Neural-network predictions for real and hypothetical materials (not first-principles results)

ML-r2SCAN meta-GGA run on Ga1 Ir6 Ni1 [P-6m2] finished: stiffness coefficient c33 = 524 GPa
ML-r2SCAN meta-GGA run on Al8 Ni1 Pd1 Tb2 [Immm] finished: stiffness coefficient c33 = 181 GPa
ML-r2SCAN meta-GGA run on Ba2 Ge2 N1 Ni2 [C2/m] finished: stiffness coefficient c33 = 78 GPa
ML-r2SCAN+rVV10 run on Cs1 Cu1 Se1 Te3 [P212121] finished: stiffness coefficient c33 = 32 GPa
ML-r2SCAN+rVV10 run on Ba6NiP [C2/m] finished: stiffness coefficient c33 = 19 GPa
ML-r2SCAN meta-GGA run on Ca1 Cr5 O8 [P4/m] finished: stiffness coefficient c33 = 341 GPa
ML-r2SCAN+rVV10 run on Bi2 Mo2 O4 Te2 Y1 [P3m1] finished: stiffness coefficient c33 = 79 GPa
ML-r2SCAN meta-GGA run on Ca2SiS8O28 [P21/c] finished: stiffness coefficient c33 = 49 GPa
ML-r2SCAN meta-GGA run on Gd2 Mg1 Ta4 Y1 [R-3m] finished: stiffness coefficient c33 = 117 GPa
ML-r2SCAN meta-GGA run on Ge1 La2 Pt2 [C2/c] finished: stiffness coefficient c33 = 143 GPa
ML-r2SCAN meta-GGA run on Fe1 Pd1 Sb6 Si1 Th10 [Pmmm] finished: stiffness coefficient c33 = 137 GPa
ML-r2SCAN+rVV10 run on AgGe2Te3 [P-1] finished: stiffness coefficient c33 = 50 GPa